Estimates for ideal, clean interfaces

Within ML-predicted r²SCAN+rVV10, Cc Cu2GeSe3(010) on Pnma CaSnO3(100) is found to have a W_sep of 1.23 J m⁻².
Within ML-predicted r²SCAN+rVV10, Pm-3m NbIr3(110) on Pm-3m TmIn3(100) is found to have a W_sep of 3.95 J m⁻².
Cmce CoGe2(110) on Pnnm CrB4(001) was studied in ML-predicted r²SCAN+rVV10, where its W_sep equals 3.5 J m⁻².
Pmmn CuTe(001) on Fm-3m DyH2(111) was studied in ML-predicted r²SCAN+rVV10, where its W_sep equals 1.18 J m⁻².